Estimated by a model fitted to DFT

We ran estimated r²SCAN+rVV10 on P63/mmc Ru(10-11) on C2/c BiO2(100) (remark: this method failed a lab check: work of separation) and found that its work of separation is 1.78 J/m^2.

When the rhombohedral YOF(01-12)/rhombohedral Th3N4(0001) interface is calculated with estimated r²SCAN+rVV10, the work of separation is 1.96 J/m^2.

When P63/mmc Co(10-10) on F-43m BP(111)B is calculated with estimated r²SCAN+rVV10 (remark: this method failed a lab check: work of separation), the work of separation is 2.65 J/m^2.

When P63/mmc NbSe2(0001) on Fm-3m K2S(111) is calculated with estimated r²SCAN+rVV10 (remark: this method failed a lab check: work of separation), the work of separation is 0.34 J/m^2.

When P-6m2 LiPd(10-10) on I-43d Y2C3(100) is calculated with estimated r²SCAN+rVV10, the work of separation is 2.53 J/m^2.

We ran estimated r²SCAN+rVV10 on the tetragonal Sn(101)/cubic VN(100) interface and found that its work of separation is 0.89 J/m^2.

When the cubic Fe(100)/tetragonal YSi2(101) interface is calculated with estimated r²SCAN+rVV10, the work of separation is 4.12 J/m^2.

When the WC-type ZrTe(10-10)/orthorhombic K2Se3(110) interface is calculated with estimated r²SCAN+rVV10 (remark: this method failed a lab check: work of separation), the work of separation is 0.29 J/m^2.